Machine-learning estimates for materials that may not exist

When TiNi<sub>12</sub>Si<sub>3</sub> (Im-3m) is calculated with ML-r2SCAN, the net moment is 0.005 μB/atom.
When Na<sub>7</sub>LiPbO<sub>6</sub> (Pmn2<sub>1</sub>) is calculated with ML-HSE06, the refractive index is 1.72.
When Zr<sub>2</sub>NbIn (Cmcm) is calculated with ML-r2SCAN, the resistivity times mean free path is 16.3 ×10⁻¹⁶ Ω m².
We ran ML-r2SCAN+rVV10 on CoAl(110) bonded to orthorhombic perovskite-type YAlO<sub>3</sub>(001) and found that its spacing is 1.71 Å.